Output of a DFT surrogate for known or invented materials (not simulated directly)

MgS in F-43m, #216, N_S defect / ML-DD-RSH-CAM (remark: further charges may be stable) / transition level above valence band (0/-1) 2.14 eV
InSb in F-43m, #216, N_Sb defect / ML-r2SCAN+rVV10 with HSE06 band edges (remark: further charges may be stable) / transition level above valence band (0/-1) 0.58 eV
Ca2Si in Pnma, Li on Ca's site / ML-r2SCAN with HSE06 band edges (remark: further charges may be stable) / transition level above valence band (0/-1) 0.00 eV
BaCaMnS3 in I4_1/a, #88, N_S defect / ML-HSE06 hybrid DFT (remark: further charges may be stable) / transition level above valence band (0/-1) 1.10 eV